Crystal & Space group & Functional & Result \\
\hline
Ti7O13 & P-1 & ML-HSE06 hybrid DFT & high-frequency dielectric constant 6.5 \\
FCrH3 & P-1 & ML-r2SCAN meta-GGA & clamped-ion permittivity ε∞ computed with the r2SCAN functional 4.0 \\